Calculated results with some random noise added

crystal, space group, case, method, remark, transition level above valence band (-3/-4) [eV]
polar orthorhombic HfO2, Pca21, Ta_Hf-Y_Hf complex, approximate HSE06, some electrons of Ta_Hf–Y_Hf(-3) may be the host's own; some electrons of Ta_Hf–Y_Hf(-4) may be the host's own, 5.82